Values estimated by a neural network.

Ta₆Ti₂Nb₅Si₂₄Pd (011̄) (P1); ML-DFT (r2SCAN); γ_surf: 1.9 J m-2
Y₂Ge₂O₇ (Fd3̄m); ML-DFT (r2SCAN) (remark: without LO-TO splitting); highest Γ-point phonon frequency: 757 1/cm
AuLiGe (Cmcm); ML-DFT (r2SCAN); bulk modulus B: 70 GPa
DyCs₂Br₅ (Pnma); ML-r2SCAN+rVV10 (remark: 4f levels left out); estimated band gap: 4.6 eV
MgRh (Pnma); ML-DFT (r2SCAN); α_V/3 at 300 K: 11 ppm/°C
I-42d CuGaTe2(110) on Fd-3m Ge(100); ML-r2SCAN+rVV10 with HSE06 band edges; valence band offset ΔE_v (positive if lower in Ge): -0.5 eV
Ba₂CuSi₄NiO₁₂ (I4/mmm), substitutional C impurity at the O site (CO); ML-DD-RSH-CAM (remark: further charges may be stable); ε(0/-1) − E_v: 4.5 eV
Al₄Pd₃MgSr₂ (I4mm); ML-DFT (r2SCAN); Drude plasma energy ħΩ_p: 5.2 eV
a-Zn₁₈.₇Hf₁₁.₃Ca₁₀.₅B₃.₁O₅₆.₄; ML-r2SCAN+rVV10 (remark: a learned potential made the glass); density: 5.9 g/cm3
ZrVSi/ZnO(0001̄) contact; ML-r2SCAN with HSE06 band edges (remark: this method failed a lab check); Φ_Bn: 0.2 eV
Hf₃O₃P₂ (Cm), O vacancy (VO); ML-r2SCAN with HSE06 band edges (remark: further charges may be stable); ε(+1/0) − E_v: 1.2 eV
Au₃Zn/Si(001) contact; ML-r2SCAN with HSE06 band edges (remark: this method failed a lab check); Φ_Bn: 0.7 eV